These calculated values have been blurred a little, so none is exact

compound & space group & system & method & result \\
\hline
zircon-type ZrSiO$_{4}$ & - & P incorporated on the Si sublattice paired with Al incorporated on the Si sublattice & approximate HSE & pairing energy (isolated defects minus complex) for (Al$_\text{Si}$-P$_\text{Si}$)$^{0}$ from Al$_\text{Si}^{1-}$ + P$_\text{Si}^{1+}$ 0.33 eV \\
diamond cubic Si & Fd-3m & B on Si's site next to a vacancy of Si & approximate HSE & charge-state transition level (0/1+) under the CBM 0.92 eV \\
zinc blende cadmium telluride & - & H interstitial paired with P incorporated on the Te sublattice & approximate HSE & pairing energy (isolated defects minus complex) for neutral defects 3.08 eV \\
β-silicon nitride & - & O interstitial paired with O incorporated on the N sublattice & approximate HSE & charge-state transition level (1−/0) referenced to the VBM 0.92 eV \\
2H-aluminum nitride & - & Li incorporated on the Al sublattice paired with Be incorporated on the Al sublattice & approximate HSE & charge-state transition level (2−/1−) referenced to the VBM 1.55 eV \\
hafnium oxide & Pca2$_{1}$ & diffusion of interstitial B, polar orthorhombic, q=-1 & approximate HSE & migration energy barrier along the [1 0 0] direction 1.32 eV \\
ordered Hf$_{0.5}$Zr$_{0.5}$O$_{2}$ & Pc & O vacancy defect paired with C incorporated on the O sublattice, ordered mixed crystal & approximate HSE & pairing energy (isolated defects minus complex) for (C$_\text{O}$-Vac$_\text{O}$)$^{2-}$ from C$_\text{O}^{2-}$ + Vac$_\text{O}^{0}$ 0.18 eV \\
3C-gallium phosphide & - & N incorporated on the P sublattice paired with N incorporated on the P sublattice & approximate HSE & charge-state transition level (1−/0) referenced to the VBM 2.22 eV \\
wurtzite BeO & P63mc & F on O's site next to a vacancy of O & approximate HSE & pairing energy (isolated defects minus complex) for (F$_\text{O}$-Vac$_\text{O}$)$^{1+}$ from F$_\text{O}^{1+}$ + Vac$_\text{O}^{0}$ -0.35 eV \\
monoclinic gallium oxide & - & Li interstitial paired with C incorporated on the O sublattice & approximate HSE & charge-state transition level (1−/1+) referenced to the VBM 3.08 eV \\
h-boron nitride & P6$_{3}$/mmc & H interstitial paired with a N vacancy defect & approximate HSE & charge-state transition level (1−/0) referenced to the VBM 5.32 eV \\
θ-alumina & C2/m & Si incorporated on the Al sublattice & approximate HSE & charge-state transition level (1−/1+) under the CBM 0.54 eV \\